Estimates for ideal, clean interfaces

SrHfO3 (001) [Pnma]/AlGaAs2 (112) [P-4m2] [zincblende (110)]
functional: ML-estimated r2SCAN+rVV10
work of separation: 1.6 J/m²

Fm-3m Ir(111) on Pm-3m TmAu(111)
functional: ML-estimated r2SCAN+rVV10
work of separation: 3.86 J/m²

TaP (103) [I4_1md]/Ag3AsS4 (010) [Pmn2_1]
functional: ML-estimated r2SCAN+rVV10
remark: this method failed a lab check: work of separation
work of separation: 1.11 J/m²

Ti (10-11) [P6_3/mmc]/TiO (20-1) [C2/m]
functional: ML-estimated r2SCAN+rVV10
work of separation: 3.45 J/m²

ZrPtGe (001) [Pnma]/TbZn (110) [Pm-3m]
functional: ML-estimated r2SCAN+rVV10
work of separation: 3.12 J/m²

HfIr3 (100) [Pm-3m]/YSe (100) [Fm-3m]
functional: ML-estimated r2SCAN+rVV10
work of separation: 3.54 J/m²

TiO2 (100) [P4_2/mnm]/NaScO2 (10-11) [R-3m]
functional: ML-estimated r2SCAN+rVV10
work of separation: 0.77 J/m²

Pmn21 WTe2(001) on P42/nmc HfO2(101)
functional: ML-estimated r2SCAN+rVV10
remark: this method failed a lab check: work of separation
work of separation: 0.45 J/m²

W (100) [Pm-3n]/Ni (110) [Fm-3m]
functional: ML-estimated r2SCAN+rVV10
work of separation: 5.27 J/m²

CuAl2 (110) [I4/mcm]/TlBiS2 (0001) [R-3m]
functional: ML-estimated r2SCAN+rVV10
remark: this method failed a lab check: work of separation
work of separation: 0.5 J/m²

Nb3Ge (100) [Pm-3n]/Ga2O3 (01-12) [R-3c]
functional: ML-estimated r2SCAN+rVV10
remark: this method failed a lab check: work of separation
work of separation: 3.07 J/m²

C (0001) [P6_3/mmc]/V2GaC (0001) [P6_3/mmc]
functional: ML-estimated r2SCAN+rVV10
work of separation: 2.21 J/m²